Machine-learning estimates for possibly hypothetical materials:

Calculations on the WNCl$_{3}$ bilayer with ML-r2SCAN+rVV10 (remark: this method failed a lab check) yield a work of separation of 0.181 J/m².